Estimated by a model fitted to DFT

β-Ta$_2$N(10$\bar{1}$0)/orthorhombic Cr$_3$C$_2$(001) by ML-r2SCAN+rVV10 -> interfacial work of separation 4.56 J/m^2
bixbyite-type Pr$_2$O$_3$(110)/marcasite-type OsSb$_2$(110) by ML-r2SCAN+rVV10 -> interfacial work of separation 1 J/m^2
rhombohedral MoB$_2$(10$\bar{1}$4)/body-centered cubic W(100) by ML-r2SCAN+rVV10 -> interfacial work of separation 4.71 J/m^2
I41/a BaMoO4(112) on Pnma YCuS2(101) by ML-r2SCAN+rVV10 -> interfacial work of separation 0.6 J/m^2
P-4m2 AlGaAs2(100) [zincblende (110)] on Fd-3m Gd2Ti2O7(110) by ML-r2SCAN+rVV10 -> interfacial work of separation 0.8 J/m^2
orthorhombic YSi(111)/cubic YP(100) by ML-r2SCAN+rVV10 -> interfacial work of separation 1.16 J/m^2
cubic Fe$_4$N(100)/kesterite-type Cu$_2$ZnGeTe$_4$(001) by ML-r2SCAN+rVV10 (remark: this method failed a lab check: work of separation) -> interfacial work of separation 2.44 J/m^2
hexagonal YSF(0001)/rhombohedral RbSmO$_2$(10$\bar{1}$4) by ML-r2SCAN+rVV10 -> interfacial work of separation 1.13 J/m^2
tetragonal AgYTe$_2$(100)/cubic SnTe(100) by ML-r2SCAN+rVV10 -> interfacial work of separation 0.55 J/m^2
NaCl-type PaAs(100)/Pu2C3-type Y$_2$C$_3$(110) by ML-r2SCAN+rVV10 -> interfacial work of separation 1.77 J/m^2
C2/m Ni3Sn4(100) on Pnma Cs2S(100) by ML-r2SCAN+rVV10 (remark: this method failed a lab check: work of separation) -> interfacial work of separation 0.67 J/m^2
monoclinic TaS$_3$(10$\bar{1}$)/rhombohedral RbTmO$_2$(10$\bar{1}$4) by ML-r2SCAN+rVV10 (remark: this method failed a lab check: work of separation) -> interfacial work of separation 0.57 J/m^2